# Machine-learning estimates for real and hypothetical materials (not calculations)

When Ge3Te3Br2F16 (P2_1) is calculated with ML-r²SCAN+rVV10, the energy separation between the two lowest conduction bands is 0.05 eV. When NiH36C27SeO14 (Cc) is calculated with ML-r²SCAN+rVV10, the energy separation between the two lowest conduction bands is 0.16 eV. We ran ML-DFT (r2SCAN) on Na28LiCd7F43 (R-3c) and found that its energy separation between the two lowest conduction bands is 0.98 eV. When ZnMoO4 (I4_1/amd) is calculated with ML-DFT (r2SCAN), the energy separation between the two lowest conduction bands is 0.16 eV. We ran ML-r²SCAN+rVV10 on C10H24Br2SiAs2 (C2/c) and found that its energy separation between the two lowest conduction bands is 0.05 eV. When Cd2InAlSe5 (Cmc21) is calculated with ML-r²SCAN+rVV10, the energy separation between the two lowest conduction bands is 0.53 eV. When Y2Se2S (P-3m1) is calculated with ML-DFT (r2SCAN), the energy separation between the two lowest conduction bands is 1.48 eV. When Zn2PtO4 (Pbca) is calculated with ML-DFT (r2SCAN), the energy separation between the two lowest conduction bands is 0.07 eV. When Na4UO2(CO3)3 (C2/c) is calculated with ML-DFT (r2SCAN), the energy separation between the two lowest conduction bands is 0.00 eV. When LiBa4GaSb4 (I222) is calculated with ML-r²SCAN+rVV10, the energy separation between the two lowest conduction bands is 0.48 eV. When Tl2PbCeSe4 (P2/m) is calculated with ML-DFT (r2SCAN), the energy separation between the two lowest conduction bands is 0.00 eV. We ran ML-DFT (r2SCAN) on BaYAgSe2S (Cmcm) and found that its energy separation between the two lowest conduction bands is 0.27 eV. We ran ML-DFT (r2SCAN) on BAsO4 (Cmcm) and found that its energy separation between the two lowest conduction bands is 1.38 eV. We ran ML-r²SCAN+rVV10 on BaCa5S6 (C2/m) and found that its energy separation between the two lowest conduction bands is 0.79 eV. When NbO(AsO4) (P2_1/c) is calculated with ML-DFT (r2SCAN), the energy separation between the two lowest conduction bands is 0.03 eV. We ran ML-r²SCAN+rVV10 on Rb3Ba11Sr3W2N8Cl19 (P-4) and found that its energy separation between the two lowest conduction bands is 0.06 eV.